Surrogate-model predictions

Crystal	Symmetry	Case	Method	Result
monoclinic HfO2	-	Ta at a Hf site beside a C atom occupying a Hf site	surrogate HSE06	binding energy with pair and constituents neutral 0.96 eV
4H-SiC	-	Sc_Si-Li_i complex	ML-estimated HSE06	stabilization energy of the pair in Sc_Si(0) + Li_i(+1) → Sc_Si–Li_i(+1) 0.65 eV
silicon	-	Zn occupying one Si site as a nearest neighbour of interstitial Na	ML-HSE06	energy gain upon Zn_Si(-2) + Na_i(+1) → Zn_Si–Na_i(-1) 1.12 eV
HfZrO4	Pc	Ga on Zr's site next to Ta on Hf's site, an ordered alloy	estimated HSE06	pair binding energy (Ga_Zr(-1) + Ta_Hf(-4) → Ga_Zr–Ta_Hf(-5)) -0.25 eV